Estimates, from a fitted model

For each compound: ML-estimated melting point [kelvin]; ML-estimated Debye temperature [K]; ML-estimated formation enthalpy [eV/atom]; ML-estimated atomic volume [Å³/atom]
Ca4Bi3 1564, 173, -1.0, 32
Nb5Te2 2012, 334, -0.30, 18.9
Na2GdGaO4 1754, 402, -2.6, 13.9
Y0.97Sc0.03N4 1116, 401, -0.29, 13.3
Mg2Al16PbC7N12 2007, 693, -1.0, 11.2
InRu3 1767, 284, 0.11, 15.2
ReHO4 (I41/a) 505, 216, -1.4, 13.3
Al1.71Ga1.14O4 1997, 765, -3.0, 9.3
CaCu2P2 1399, 357, -0.68, 15.9
Ga2Sb (P63/mmc) 517, 204, -0.07, 23
Ca0.53Sr0.47F2 1547, 425, -4.2, 14.8
Cu2Hf 1439, 283, -0.18, 15.0
Rh2Si5 1458, 524, -0.42, 14.5
Mg3Dy2As4S16 1015, 260, -0.9, 23
SrSb 1483, 213, -1.1, 36
VH5 414, 457, 0.07, 7.5
Nb0.7783V0.3497Se2 1488, 247, -1.0, 20
SrZnFeGeO5 1573, 403, -2.2, 12.7
BMn3 1606, 571, -0.26, 10.0
K2PbI6 677, 102, -1.0, 43
Gd0.3Lu0.7S1.007O0.015 2376, 260, -2.2, 19.9
K2HfBr6 1002, 137, -1.9, 33
Rb2GdCl5 958, 179, -2.5, 31
Si2Hg 820, 260, 0.10, 21
InGaZnSe4 1316, 234, -0.76, 25
TlSnI3 575, 110, -0.58, 40
Rb4HgBr6 730, 112, -1.6, 37
Ba2SiSe4 1506, 186, -1.7, 30
Ti3Ni2 1463, 397, -0.32, 14.4
FeBi 1089, 202, 0.14, 21
AlGa 494, 324, -0.04, 17.9
Lu4Ag12S13 1261, 195, -0.9, 20